Neural-network predictions for real and hypothetical materials (not first-principles results):

We ran ML-r²SCAN on a neutral Ge-site vacancy (V_Ge) in copper germanium selenide (Imm2) (Ge-rich) and found that its formation enthalpy is 1.28 eV.